A fitted model's guesses for real and hypothetical materials

crystal & symmetry & functional & static dielectric constant \\
\hline
UO2Br2·3H2O & P21/c, No. 14 & ML-r2SCAN+U and PBEsol+U & 7.6 \\
Rb3B6O10Cl & R-3, No. 148 & ML-r2SCAN meta-GGA & 5.40 \\
SrCaO(O2) & P4/nmm, No. 129 & ML-r2SCAN and HSE06 & 19.7 \\
Sr2NiMoO6 & P21/c, No. 14 & ML-r2SCAN+U, with HSE06's ε∞ & 21.4 \\
Ge3B7As3N7 & P-3, No. 147 & ML-r2SCANh & 7.5 \\
SrCu2GeTe4 & P3221, No. 154 & ML-r2SCAN meta-GGA & 17.3 \\
Al3Mo4O14 & Cmcm, No. 63 & ML-r2SCAN, with HSE06's ε∞ & 18.6 \\
Rb2MgSnSe4 & I-42m, No. 121 & ML-r2SCAN and r2SCAN+rVV10 & 7.7 \\
Cs2PbCd2S4 & C2/m, No. 12 & ML-r2SCAN+rVV10, with PBEsol+U's ε∞ & 20.6 \\
Gd4Al6O15 & Ima2, No. 46 & ML-r2SCANh & 15.9 \\
SmMoO4 & C2/c, No. 15 & ML-PBEsol+U & 20.5 \\
Nb2S5 & P321, No. 150 & ML-HSE06+D3 & 10.0 \\
X2-Dy2SiO5 & - & ML-r2SCAN+U and HSE06 & 10.8 \\
RaNi(SO4)2 & C2/m & ML-r2SCAN+U and HSE06 & 7.7 \\
Ba4CeO6 & R-3c, No. 167 & ML-r2SCAN meta-GGA & 24.9 \\
MgHfF6 & P-1 & ML-r2SCAN+U and HSE06 & 5.49 \\
Ag2Pd(SO4)2 & P-1, No. 2 & ML-r2SCAN meta-GGA & 7.0 \\
NaLi2AcAs2 & P-3m1, No. 164 & ML-HSEsol & 21.5 \\
Sr2PdCO6 & I4/m, No. 87 & ML-HSE06 hybrid DFT & 15.1 \\
Ca4V6O19 & I23, No. 197 & ML-r2SCAN and HSE06 & 24.8 \\
Ca3FeInO6 & R-3c & ML-r2SCAN, with HSE06's ε∞ & 17.2 \\
Cs2RbI3 & Cmcm, No. 63 & ML-r2SCAN and r2SCAN+rVV10 & 5.36 \\
KO2 & Pnnm, No. 58 & ML-r2SCAN and HSE06 & 4.70 \\
ordered Ba0.5Sr0.5As & P-62m, No. 189 & ML-r2SCAN and r2SCAN+rVV10 & 12.1 \\